Estimates, from a fitted model

Columns: ML-estimated band-gap energy [eV]; ML-estimated average atomic volume [Å³ per atom]; ML-estimated bulk modulus K [gigapascals]; ML-estimated isotropic shear modulus [GPa]; ML-estimated Young's modulus [GPa]
Cd<sub>3.84</sub>Zn<sub>0.16</sub>GeS<sub>6</sub>Co<sub>0.005</sub>: 2.6, 23.4, 47.1, 19.1, 51
MnMo<sub>0.92</sub>Cr<sub>0.08</sub>N<sub>2</sub>: 1.0, 10.07, 218, 122, 302
K<sub>2</sub>ZnAs<sub>0.15</sub>P<sub>1.85</sub>O<sub>7</sub>: 6.2, 14.68, 42.9, 22.6, 56
La<sub>0.99</sub>Ce<sub>0.01</sub>I<sub>3</sub>: 3.3, 38.4, 24.4, 12.2, 31.1
BaLa<sub>2</sub>O<sub>14</sub>S<sub>5</sub>: 5.5, 14.86, 43.9, 20.5, 52
Ce0.53Nd0.47O1.9: 3.2, 13.90, 177, 78, 206
Ag<sub>3</sub>NbS<sub>4</sub>: 2.4, 25.1, 25.6, 12.0, 30.5
Cs<sub>2</sub>AgBi<sub>0.3</sub>Yb<sub>0.7</sub>Br<sub>6</sub>: 2.3, 35.1, 22.0, 8.9, 23.6
Cs2Pd0.9Ba0.1Se8: 1.5, 31.7, 15.2, 7.7, 19.7
Ca<sub>0.3</sub>Mg<sub>0.7</sub>IrO<sub>3</sub>: 0.29, 10.55, 188, 73, 196
Cs<sub>2</sub>Ge<sub>2</sub>Hg<sub>3</sub>S<sub>8</sub>: 2.8, 28.0, 21.6, 11.3, 29.4
Cu<sub>5.9</sub>Ag<sub>0.1</sub>PS<sub>5</sub>Cl: 2.2, 17.35, 73, 25.1, 66
PbS0.9Se0.1: 0.45, 26.4, 52, 28.7, 71
OPV [P2<sub>1</sub>/c, #14]: 0.26, 11.64, 183, 102, 252
Ag<sub>0.2</sub>Cs<sub>0.8</sub>IO<sub>4</sub>: 2.4, 19.14, 25.4, 10.7, 28.3
AgCs<sub>2</sub>SbSe<sub>4</sub>: 1.6, 35.2, 15.7, 7.6, 19.6
SmMnAs<sub>0.7</sub>P<sub>0.3</sub>O: 0.9, 17.69, 78, 41.2, 103
MnRbSe<sub>3</sub>Sm: 1.9, 29.8, 28.2, 15.3, 38.7
MgCu<sub>2</sub>Ge<sub>0.01</sub>Si<sub>0.99</sub>S<sub>4</sub>: 3.2, 18.83, 88, 28.7, 78
Na<sub>2</sub>CaV<sub>3.94</sub>Ta<sub>0.06</sub>O<sub>12</sub> [P4/nbm, #125]: 2.9, 14.48, 47.0, 25.6, 65
ScCuCa<sub>0.0095</sub>Sr<sub>0.0005</sub>O<sub>2</sub>: 3.9, 12.87, 146, 48.5, 130
Fe<sub>2</sub>O<sub>7</sub>Ti<sub>2</sub>: 2.0, 10.65, 197, 81, 221
N<sub>2</sub>ZnZr: 2.5, 12.35, 174, 88, 232
P<sub>2</sub>Pb<sub>3</sub>Se<sub>8</sub>: 1.6, 26.6, 29.6, 12.7, 32.1
Na<sub>1.3</sub>Ag<sub>0.7</sub>Ge<sub>2</sub>S<sub>5</sub>: 2.7, 23.3, 25.3, 11.9, 31.0
PrH3: 2.2, 10.88, 75, 45.9, 112
BaNb<sub>2</sub>O<sub>11</sub>V<sub>2</sub>: 2.1, 14.98, 63, 37.2, 94
CuMgS<sub>3</sub>Sc: 2.1, 17.80, 74, 38.7, 100
Cd3AsSe4Br: 2.2, 26.9, 30.9, 13.8, 36.2
ErB66: 0.9, 7.68, 203, 167, 388
FNSn: 2.6, 13.29, 120, 68, 173
Pb<sub>0.4</sub>Ca<sub>0.15</sub>Co<sub>0.15</sub>Sr<sub>0.3</sub>MoO<sub>4</sub> [I4<sub>1</sub>/a, #88]: 2.5, 14.00, 74, 31.4, 80